Estimates for ideal, clean interfaces

We ran surrogate r2SCAN+rVV10 on delafossite PtCoO₂(0001) grown on CsCl-type SmRh(111) and found that its work of separation is 5.05 J/m².
We ran surrogate r2SCAN+rVV10 on cubic barium stannate (110) grown on defect chalcopyrite zinc aluminum telluride (100) and found that its work of separation is 0.4 J/m².
When orthorhombic Pd₃S(111) grown on rhombohedral PdCoO₂(011̄2) is calculated with surrogate r2SCAN+rVV10, the work of separation is 1.89 J/m².
When Pm-3m KHgF3(110) on I-42d CuGaSe2(110) is calculated with surrogate r2SCAN+rVV10, the work of separation is 1.07 J/m².
When cubic iron(100) grown on cubic tantalum carbide (100) is calculated with surrogate r2SCAN+rVV10, the work of separation is 3.01 J/m².
We ran surrogate r2SCAN+rVV10 on gold(111) in contact with zirconium nitride (110) (remark: this method has passed no lab check, and failed one on pairs that react) and found that its work of separation is 2.88 J/m².
When B₂₇-TiB(101) grown on bcc potassium(110) is calculated with surrogate r2SCAN+rVV10, the work of separation is 1.13 J/m².
When tetragonal tantalum phosphide (001) grown on cubic copper(I) iodide (100) is calculated with surrogate r2SCAN+rVV10 (remark: this method failed a lab check: work of separation), the work of separation is 1.97 J/m².
When β-ZrMo₂O₈(201̄) grown on orthorhombic Rb₂Se₃(110) is calculated with surrogate r2SCAN+rVV10, the work of separation is 0.7 J/m².
When P21/c Bi2O3(010) on P3121 BaZnO2(10-10) is calculated with surrogate r2SCAN+rVV10, the work of separation is 0.82 J/m².
When Fm-3m Pt(111) on Pnma SrCO3(101) is calculated with surrogate r2SCAN+rVV10 (remark: this method failed a lab check: work of separation), the work of separation is 0.67 J/m².
When cubic gallium antimonide (110) grown on trigonal Mg₃Nb₆O₁₁(112̄0) is calculated with surrogate r2SCAN+rVV10, the work of separation is 1.24 J/m².